# Properties predicted by machine learning for real and hypothetical materials (not calculations)

Compound & Space group & Theory & Poisson's ratio \\
\hline
Mn3NiAl2N & Fd-3m & ML-r²SCAN & 0.195 \\
tetragonal Ag$_{4}$AuRh$_{5}$ & No. 123 & ML-r²SCAN & 0.346 \\
trigonal Ti$_{3}$As$_{2}$Se$_{6}$ & No. 163 & ML-r²SCAN & 0.237 \\
rhombohedral Sc$_{4}$AgAs$_{2}$Ga & No. 166 & ML-r²SCAN & 0.293 \\
tetragonal Y$_{4}$HfSc$_{2}$In$_{2}$O$_{3}$ & No. 123 & ML-r²SCAN & 0.255 \\
tetragonal CaSb$_{2}$O$_{4}$ & No. 135 & ML-r²SCAN & 0.338 \\
rhombohedral Nb$_{2}$IrCu$_{3}$ & No. 166 & ML-r²SCAN & 0.320 \\
Y2ScNi2Ge2Rh2 & P4/nmm & ML-r²SCAN & 0.308 \\
cubic DyPtMn & No. 216 & ML-r²SCAN & 0.363 \\
Mg3Ir3Fe & R-3m & ML-r²SCAN & 0.294 \\
tetragonal Ta$_{2}$MoB$_{2}$ & No. 127 & ML-r²SCAN & 0.205 \\
Ba6Ca3Mg8Zn4Au12 & Immm & ML-r²SCAN & 0.351 \\
orthorhombic Ce(AsO$_{4}$)I & No. 62 & ML-r²SCAN & 0.303 \\
rhombohedral Ca$_{4}$In$_{3}$ & No. 148 & ML-r²SCAN & 0.240 \\
tetragonal Ti$_{2}$Mn$_{2}$Rh$_{2}$GeSi & No. 115 & ML-r²SCAN & 0.272 \\
La2PdPt3Zn4 & P-4m2 & ML-r²SCAN & 0.408 \\